In place of calculations or measurements, all entries below give a machine-learned model's estimate of what the named method would yield. Some random noise has been added.

Property: total cluster binding energy; system: a vacancy decorated with one Te and one N on adjacent substitutional sites in silicon-I (remark: all defects neutral); surrogate HSE value: 5.3 eV.
The total association energy (energy released when the vacancy and all dopants come together, all species neutral) for a vacancy decorated with two Mg and two S on adjacent substitutional sites in silicon-I, according to surrogate HSE, is 8.1 eV.
For a system consisting of interstitial Hf next to interstitial Mn in diamond cubic Si (Fd-3m), the surrogate HSE binding energy (positive if they attract) (between neutral defects) is 1.1 eV.
In this work, the binding energy of the complex for neutral pair from neutral constituents (> 0 is attractive) for the Br$_{Si}$–C$_{i}$ pair in diamond cubic Si at the surrogate HSE level is about 1.7 eV.
Modelling a defect pair of a Pt interstitial defect and a B interstitial defect (Pt_i–B_i) in zinc-blende Si0.5Ge0.5 (an ordered alloy) with surrogate HSE, one finds that the complex binding energy (energy released on pairing) for neutral pair from neutral constituents is about 1.4 eV.
Modelling Cd on a lattice site neighboring vanadium on a lattice site in diamond-cubic germanium with surrogate HSE, one finds that the binding energy (positive if they attract) (between neutral defects) is about 0.7 eV.
Here the complex binding energy (energy released on pairing) for neutral defects for a nearest-neighbor Agᵢ–Co_Ge pair in diamond-cubic Ge is given by surrogate HSE as 1.5 eV.
Surrogate HSE puts the interstitial detachment energy (cost of moving the added interstitial far from the cluster, all species neutral) for a vacancy with one In on neighbouring lattice sites in diamond cubic elemental silicon after capturing a single vanadium interstitial at 1.8 eV.
For the E_bind (neutral pair from neutral constituents, isolated defects minus complex) for an interstitial Pd atom adjacent to an interstitial Pd atom (Pdᵢ–Pdᵢ) in zinc blende Si₀.₅Ge₀.₅ (alloy in an ordered configuration), the surrogate HSE value is 0.87 eV.
For Sr on Si's site next to interstitial vanadium in diamond cubic Si (Fd-3m), surrogate HSE gives the complex binding energy (positive if bound) for neutral defects as 2.9 eV.
Within surrogate HSE, the pair binding energy (neutral pair from neutral constituents, energy cost of separating the pair) for the Au–Hf complex (Au_{Ge}–Hf_{i}) in zinc-blende Si0.5Ge0.5 (F-43m, no. 216, compositionally ordered alloy) comes to 2.28 eV.
The pairing energy (neutral pair from neutral constituents, energy cost of separating the pair) obtained with surrogate HSE for the sulfur-barium pair (S_Ge–Ba_Ge) in zinc blende GeSi (F-43m, an ordered alloy) is about 2.8 eV.
